A fitted model's guesses for known or invented materials

ML-r2SCAN+rVV10 with HSE06 band edges run on orthorhombic Sb₂S₃(100) with a rhombohedral Sb₂Te₃(0001) overlayer finished: band offset VBM(Sb₂Te₃) − VBM(Sb₂S₃) = 0.88 eV
ML-HSE06+SOC run on AlSb/Hg₀.₀₆₂₅Cd₀.₅₆₂₅Mg₀.₃₇₅Se interface (substrate: AlP₀.₁₂₅Sb₀.₈₇₅(110)) (remark: this method failed a lab check) finished: band offset VBM(AlSb) − VBM(Hg₀.₀₆₂₅Cd₀.₅₆₂₅Mg₀.₃₇₅Se) = 1.54 eV
ML-r2SCAN run on alpha-Cr, gold dissolved at low concentration finished: solution energy E_sol (elemental solute reference) = 1.01 eV
ML-HSE06+SOC run on In₀.₉₃₇₅Ga₀.₀₆₂₅P/In₀.₂₅Al₀.₇₅As interface (substrate: AlAs(001)) (remark: this method failed a lab check) finished: band offset CBM(In₀.₂₅Al₀.₇₅As) − CBM(In₀.₉₃₇₅Ga₀.₀₆₂₅P) = 0.41 eV
ML-r2SCAN+rVV10 run on TiSi₂(001) (Cmcm)/orthorhombic Sr₂Si(001) stack (remark: this method failed a lab check) finished: work per unit area to separate the interface into two free surfaces = 1.48 J/m^2
ML-r2SCAN+rVV10 run on Re(0001) on top of M′-fergusonite-type YTaO₄(1̄11) (remark: this method failed a lab check) finished: reversible work per unit area to separate the interface into two free surfaces = 1.35 J/m^2
ML-HSE06 run on DyV2O4 (Fddd) finished: ε∞ = 5.72
ML-r2SCAN+rVV10 with HSE06 band edges run on cubic Al(100)/tetragonal Sr₂ZnN₂(110) interface (remark: this method failed a lab check) finished: Schottky barrier to the conduction band = 0.09 eV
ML-r2SCAN+rVV10 with HSE06 band edges run on W(111) (Pm3̄n)/cubic ZnS(110) interface (remark: this method failed a lab check) finished: Schottky barrier to the conduction band = 1.16 eV
ML-r2SCAN run on Tb on InAs(110) finished: areal energy density of the interface = -3.53 J/m^2
an ML model of a dielectric-dependent hybrid+SOC run on La₀.₅Bi₀.₅ScO₃/KTa₀.₂₅Sb₀.₇₅O₃ interface (substrate: BaSnO₃(001)) (remark: this method failed a lab check) finished: band offset VBM(La₀.₅Bi₀.₅ScO₃) − VBM(KTa₀.₂₅Sb₀.₇₅O₃) = 0.98 eV
ML-r2SCAN run on Al₃NbO₆ (#127) finished: ε∞ = 4.37
ML-r2SCAN+rVV10 run on Au₄Cd₃Si (#139) finished: formation energy = -0.04 eV per atom
ML-r2SCAN run on CaMg₁₄Zr (#187) finished: shear modulus = 19.6 GPa
ML-r2SCAN run on KCa2Mg2Si2BO10 (C2/m), neutral Si vacancy, Si-rich finished: defect formation energy = 13.20 eV
ML-r2SCAN run on CaRh₃Ga₂ (#191) finished: ωp = 5.24 eV
ML-r2SCAN and r2SCAN+rVV10 run on RbAuPaTe3 (Cmcm) finished: static εr = 13.3
ML-HSE06+SOC run on In0.375Ga0.625As0.8125Sb0.1875/In0.25Al0.75As0.375Sb0.625 on InP(110) (remark: this method failed a lab check) finished: band offset VBM(In₀.₃₇₅Ga₀.₆₂₅As₀.₈₁₂₅Sb₀.₁₈₇₅) − VBM(In₀.₂₅Al₀.₇₅As₀.₃₇₅Sb₀.₆₂₅) = -0.12 eV
ML-r2SCAN run on crystalline YIn electrode on a-HfO₂ (remark: a learned potential made the glass; this method failed a lab check) finished: eWF = 3.37 eV
ML-r2SCAN+rVV10 run on Te₆H₄CuN₆O₂ (#11) finished: bulk modulus B0 = 23.6 GPa
ML-r2SCAN with HSE06 band edges run on Zr₃Ir/AlGaAs₂(001) (remark: this method failed a lab check) finished: Schottky barrier to the conduction band = 0.70 eV
ML-r2SCAN+rVV10 run on In₂O₃-Al₂O₃-WO₃-SnO₂ glass (molar ratio 58.3:15.7:17.4:8.7) (remark: a learned potential made the glass) finished: Young modulus = 106 GPa
ML-r2SCAN run on LuYSi₂O₇ (#5) (remark: without LO-TO splitting) finished: top zone-centre optical mode = 1032 1/cm
ML-r2SCAN+U run on MnCr₂AsO₈ (#65) finished: ωp = 1.26 eV
ML-r2SCAN run on La₄Th₃ZrAs₈ (#164) finished: room-temperature resistivity = 26.4 μΩ-cm
ML-r2SCAN run on Hg7H12Cl2 (P-6) (remark: without LO-TO splitting) finished: top zone-centre optical mode = 1957 1/cm
ML-r2SCAN run on HfTiAs2 (P-6m2), (11-21) surface finished: DFT-r2SCAN adsorption energy of atomic sulfur = -2.69 eV
ML-r2SCAN run on amorphous Si49Sr26Mg25 oxynitride with 10% N (remark: a learned potential made the glass) finished: estimated electronic gap counting tail states = 3.60 eV
ML-r2SCANh run on Al2CrO6 (P42/mnm) finished: estimated VBM–CBM gap = 0.97 eV
ML-r2SCAN run on Sc₂FeSi₂ (#12), (112̄) facet finished: surface formation energy = 1.63 J/m^2
ML-r2SCAN run on Ca₂Cd₃Sn₆ (#63) finished: formation energy = -0.25 eV per atom
ML-HSE06+SOC run on GaAs₀.₈₁₂₅P₀.₁₈₇₅/GaAs₀.₃₇₅P₀.₆₂₅ interface (substrate: GaP(001)) (remark: this method failed a lab check) finished: band offset CBM(GaAs₀.₃₇₅P₀.₆₂₅) − CBM(GaAs₀.₈₁₂₅P₀.₁₈₇₅) = 0.02 eV